# Approximate values from a learned model for materials that may not exist

We ran ML-r2SCAN+rVV10 with HSE06 band edges on K2Se3(010)/Mg2Ge(110) and found that its valence offset (film less substrate) is -1.39 eV.

When an a-Mg0.6Zr0.4O1.4/4H-SiC stack is calculated with ML-r2SCAN with hybrid band edges (remark: a learned potential made the glass; this method failed a lab check), the electron barrier is 0.46 eV.

We ran ML-r2SCAN on RhSb on amorphous HfSiO4 (remark: a learned potential made the glass) and found that its unrelaxed work of separation is 0.08 J/m².

We ran ML-r2SCAN on the (011) surface of UNi4Cu in Pm and found that its work function is 4.17 eV.

We ran ML-r2SCAN on TlAgSeO4 in P63 and found that its mean electron mass is 0.82 m_e.

We ran ML-r2SCAN with hybrid band edges on amorphous Ga0.9Ti0.1O1.13N0.28 on InGaP2 (remark: a learned potential made the glass; this method failed a lab check) and found that its electron barrier is 0.16 eV.

We ran ML-r2SCAN+rVV10 on Fm-3m TiC(100) on P42/mnm MgSb2O6(001), fit 2 (remark: this method failed a lab check) and found that its work of separation is 2.17 J/m².

When the interface between Pt2Te3 and diamond(110) is calculated with ML-r2SCAN, the interface energy is 4.43 J/m².

When non-crystalline 76.5SiO2-19.8Y2O3-3.7Al2O3 (mol%) is calculated with an ML model of a learned potential, the density is 3.22 g/cm³.

When C2H4NaO5P in #14 is calculated with ML-HSE06, the predicted band gap is 6.80 eV.

When In0.8125Ga0.1875As/Al0.5625Ga0.4375As on In0.25Al0.75As(001) is calculated with ML-HSE06 with spin–orbit coupling (remark: this method failed a lab check), the electron barrier from the first layer into the second is 0.93 eV.

We ran ML-r2SCAN on Zr2GaAl5 in #63 and found that its bulk modulus is 108 GPa.

We ran ML-r2SCAN+rVV10 with HSE06 band edges on 1L h-BN on a Sn(100) electrode (remark: this method failed a lab check) and found that its electron barrier is 2.83 eV.

We ran ML-r2SCAN on a-Co69Bi22Ca9 (remark: a learned potential made the glass) and found that its density is 8.65 g/cm³.

When RbDySiS4 in P212121 (temperature: 300) is calculated with ML-r2SCAN+rVV10, the mean lattice thermal conductivity with one isotope of each element at 300 K by the Boltzmann equation in r2SCAN is 1.01 W/(m K).

When Cs3Mg2H7 in #139 is calculated with ML-r2SCAN, the shear modulus is 15.0 GPa.

When Ca3PBr3 in #2 is calculated with ML-r2SCAN+rVV10, the energy of formation is -2.04 eV/atom.

When CdBi2 in Pnnm is calculated with ML-r2SCAN+rVV10, the bulk modulus is 44.0 GPa.

When Zr2Ni2GaP in #122 is calculated with ML-r2SCAN, the electronic permittivity is 20.4.

We ran ML-r2SCAN+rVV10 with HSE06 band edges on 1L SnO on a Co(10-10) electrode (remark: this method failed a lab check) and found that its electron barrier is 1.78 eV.

When LaIn3O6 in #11 is calculated with ML-r2SCAN+U, the bulk modulus is 155 GPa.

When non-crystalline Sb22Te78 is calculated with an ML model of a learned potential, the density is 6.09 g/cm³.

When F on Te's site in Ba2YGaTe5 in Cmc21 is calculated with ML-r2SCAN+rVV10 with HSE06 band edges (remark: further charges may be stable), the transition level above valence band (+1/0) is 1.06 eV.

We ran ML-r2SCAN+D3 on non-crystalline As14Sb8Se78 (remark: a learned potential made the glass) and found that its predicted gap without tail states is 1.40 eV.

We ran ML-r2SCAN+rVV10 on Sr(111) deposited on Hf-terminated SrHfO3(010) (remark: this method failed a lab check) and found that its work of separation is 1.41 J/m².

When the (2 0 -1) Sr3U2Ru4 surface in #12 is calculated with ML-r2SCAN, the surface energy is 0.57 J/m2.

We ran ML-r2SCAN on the (11-21) Hf3SnC2 surface in #194 and found that its surface energy is 2.09 J/m2.

We ran ML-r2SCAN+rVV10 on non-crystalline 84.3SnO2-8.1In2O3-7.6WO3 (mol%) (remark: a learned potential made the glass) and found that its density is 6.65 g/cm³.

We ran ML-r2SCAN+U on Eu2Cr4O15 in P21/c and found that its energy of formation is -2.08 eV/atom.

When monolayer Bi2Se3 on NbS2 is calculated with ML-r2SCAN+rVV10 with HSE06 band edges (remark: this method failed a lab check), the electron barrier is 0.52 eV.

We ran ML-r2SCAN+rVV10 on the (1 1 0) Sc3V11C12 surface in #82 and found that its surface energy is 2.32 J/m2.

When the Cr–Y exchange defect in Y6CrO12 in #148 (charge: 0) is calculated with ML-r2SCAN, the energy to exchange two nearby atoms is 1.99 eV.